Surrogate-model predictions

* m-zirconia, substitutional Ga impurity at the O site neighboring a substitutional Nb impurity at the Zr site: ML-HSE06 hybrid DFT binding energy of the complex (energy released on pairing) for $\mathrm{Ga_{O}}$[−] + $\mathrm{Nb_{Zr}}$[0] -> ($\mathrm{Ga_{O}}$-$\mathrm{Nb_{Zr}}$)[−] 1.13 eV
* corundum (alumina), substitutional Cd impurity at the Al site neighboring a substitutional Ti impurity at the Al site: ML-HSE06 hybrid DFT binding energy of the complex (energy released on pairing) for $\mathrm{Cd_{Al}}$[−] + $\mathrm{Ti_{Al}}$[0] -> ($\mathrm{Cd_{Al}}$-$\mathrm{Ti_{Al}}$)[−] 0.14 eV
* alpha-quartz silica, substitutional Ag impurity at the Si site neighboring a substitutional Be impurity at the Si site: estimated HSE06 hybrid DFT binding energy of the complex (energy released on pairing) for $\mathrm{Ag_{Si}}$[2−] + $\mathrm{Be_{Si}}$[2−] -> ($\mathrm{Ag_{Si}}$-$\mathrm{Be_{Si}}$)[4−] -1.55 eV
* 4H-SiC (P63mc), Pt on C's site next to Sb on C's site: ML-HSE06 hybrid DFT binding energy of the complex (energy released on pairing) for $\mathrm{Pt_{C}}$[0] + $\mathrm{Sb_{C}}$[+] -> ($\mathrm{Pt_{C}}$-$\mathrm{Sb_{C}}$)[+] 0.28 eV